Properties predicted by machine learning for materials that may not exist (not first-principles results):

When tetragonal ordered Ca0.5Sr0.5F2 in I4_1/amd is calculated with ML-r2SCAN meta-GGA, the highest polar longitudinal frequency is 441 cm-1. We ran ML-r2SCAN meta-GGA on tetragonal Zr3Pd4Sb4 in I-42m and found that its highest polar longitudinal frequency is 224 cm-1. We ran ML-r2SCAN meta-GGA on monoclinic AgIn5Se8 in C2/c and found that its highest polar longitudinal frequency is 235 cm-1. When LaYCu2O4 in P-3m1 is calculated with ML-r2SCAN meta-GGA, the highest polar longitudinal frequency is 713 cm-1. When tetragonal Ra2PdH4 in I4/mmm is calculated with ML-r2SCAN meta-GGA, the highest polar longitudinal frequency is 1390 cm-1. When orthorhombic Rb3SrCl5 in Pnma is calculated with ML-r2SCAN+rVV10 and r2SCAN, the highest polar longitudinal frequency is 233 cm-1. We ran ML-r2SCAN+rVV10 and r2SCAN on orthorhombic Ba5In4Te4S7 in Imm2 and found that its highest polar longitudinal frequency is 359 cm-1. When triclinic Ba4Sr3Ca2As4P2 in P1 is calculated with ML-r2SCAN meta-GGA, the highest polar longitudinal frequency is 273 cm-1. When monoclinic ScY5N6 in C2/m is calculated with ML-r2SCAN meta-GGA, the highest polar longitudinal frequency is 579 cm-1. We ran ML-r2SCAN meta-GGA on rhombohedral Sr6NdSc(BO3)6 in R-3 and found that its highest polar longitudinal frequency is 1349 cm-1. We ran ML-r2SCAN meta-GGA on SrNiO2 in Pnma and found that its highest polar longitudinal frequency is 689 cm-1. We ran ML-r2SCAN+rVV10 and r2SCAN on Ba3SbAs in Pmmn and found that its highest polar longitudinal frequency is 159 cm-1. When HfCr4Se4S4 in P31c is calculated with ML-r2SCAN+rVV10 and r2SCAN, the highest polar longitudinal frequency is 365 cm-1. We ran ML-r2SCAN meta-GGA on hexagonal Ba10As3P3Br2O24 in P6_3/m and found that its highest polar longitudinal frequency is 1053 cm-1. We ran ML-r2SCAN meta-GGA on trigonal BaGa2Ge2O8 in P-3 and found that its highest polar longitudinal frequency is 945 cm-1. When orthorhombic Ra2OS in Pmn2_1 is calculated with ML-r2SCAN and r2SCAN+rVV10, the highest polar longitudinal frequency is 347 cm-1.